Surrogate-model predictions

According to ML-estimated r2SCAN+rVV10, Nb3B2 (100) (P4/mbm) covered by V (100) (Im-3m) has a work of separation of 5.13 J/m².

At the ML-estimated r2SCAN+rVV10 level, Fm-3m PrH2(110) on I-42d CuInS2(110) (remark: this method failed a lab check: work of separation) shows a work of separation of 1.67 J/m².

According to ML-estimated r2SCAN+rVV10, Pm-3m FeNi3(110) on P63/mmc BaNiO3(10-10) (remark: this method failed a lab check: work of separation) has a work of separation of 1.27 J/m².

According to ML-estimated r2SCAN+rVV10, Cmc21 BaMgF4(010) on R-3m KErS2(10-14) has a work of separation of 0.66 J/m².

According to ML-estimated r2SCAN+rVV10, TmAu (110) (Pm-3m) covered by CaTi2O4 (021) (Cmcm) has a work of separation of 2.68 J/m².

According to ML-estimated r2SCAN+rVV10, Pm-3n Cr3Si(111) on P63/mmc NbSe2(0001) has a work of separation of 2.58 J/m².

At the ML-estimated r2SCAN+rVV10 level, Sr2ZnN2 (001) (I4/mmm) covered by Mg (10-10) (P63/mmc) (remark: this method failed a lab check: work of separation) shows a work of separation of 0.91 J/m².

According to ML-estimated r2SCAN+rVV10, TiSi2 (001) (Fddd) covered by Hf3Al3C5 (0001) (P63/mmc) has a work of separation of 3.03 J/m².

At the ML-estimated r2SCAN+rVV10 level, InF3 (01-12) (R-3c) covered by AgAlTe2 (101) (I-42d) shows a work of separation of 1.06 J/m².

At the ML-estimated r2SCAN+rVV10 level, Na (100) (Im-3m) covered by Au (111) (Fm-3m) shows a work of separation of 1.45 J/m².

According to ML-estimated r2SCAN+rVV10, P6/mmm HfB2(0001) on P63/mmc Ti2GaN(0001) has a work of separation of 8.79 J/m².

At the ML-estimated r2SCAN+rVV10 level, Nb3Si2 (111) (P4/mbm) covered by TiGa3 (001) (I4/mmm) shows a work of separation of 3.41 J/m².

According to ML-estimated r2SCAN+rVV10, CaO (100) (Fm-3m) covered by Cu2ZnSnS4 (001) (I-4) has a work of separation of 0.95 J/m².

According to ML-estimated r2SCAN+rVV10, SrAl4O7 (110) (C2/c) covered by NbGa3 (001) (I4/mmm) (remark: this method failed a lab check: work of separation) has a work of separation of 1.41 J/m².

According to ML-estimated r2SCAN+rVV10, Ca(001) on SnO2(110) (rutile structure) (remark: this method failed a lab check: a work of adhesion's change between two substrates) has a work of separation of 3.08 J/m².

At the ML-estimated r2SCAN+rVV10 level, Ga (010) on B-terminated aluminium diboride-structured HfB2 (0001) (remark: this method has passed no lab check, and failed one on pairs that react) shows a work of separation of 2.99 J/m².